Please note that all values here are machine-learned estimates of the indicated method's results, not actual calculations or measurements. Some random noise has been added.

If you need the work of separation for Au(001)/MoB2(10-14) (rhombohedral MoB2 structure) with 8.6e14 atoms/cm² of S between film and substrate (remark: not checked against measurements), estimated r²SCAN gives 0.12 J m-2.
With the estimated r²SCAN functional, the solute segregation energy (energy with the dopant at its preferred interface site less that with it in the semiconductor) for an extra Hf atom between lattice sites in the interfacial region of ZrSi/Si(110) (remark: an idealized interface) works out to -1.89 eV.
If estimated HSE06 is used for interstitial Cl added to a cluster of two P substituted next to a vacancy in diamond-cubic germanium (Fd-3m), the resulting trap binding energy (last interstitial only, all species neutral, positive if trapped) is 3.11 eV.
In estimated HSE06, the pair binding energy (positive if bound) for neutral pair from neutral constituents associated with the sodium-nitrogen pair (Na_i–N_O) in cassiterite (SnO2) is about 2.0 eV.
[estimated r²SCAN] The bulk-to-interface segregation energy for a substitutional Si atom placed at the Os-on-Ge(111) interface (remark: an idealized interface) is 0.1 eV.
The short answer is that the estimated HSE06 binding energy Eb for neutral defects (energy cost of separating the pair) for Se on C's site next to interstitial W in 3C-SiC (F-43m) is 0.2 eV.
For reference, the estimated HSE06 binding energy of the complex for neutral defects (energy cost of separating the pair) for the hydrogen-tin pair (H$_{\mathrm{Ge}}$–Sn$_{\mathrm{Ge}}$) in diamond-cubic germanium (Fd$\bar{3}$m) is 0.8 eV.
Next is the vacancy-centred Bi3SV cluster in diamond cubic Si (Fd-3m), where estimated HSE06 puts the total complex binding energy (summed formation energies of the neutral constituents minus that of the neutral cluster) at 8.2 eV.
Q: What is the estimated r²SCAN relaxed interfacial work of separation for Tl(0001)/Mo2C(110) (ζ-Fe2N structure) with 14.2 atoms of Cr per square nanometre between film and substrate (remark: not checked against measurements)? A: 1.7 J m-2.
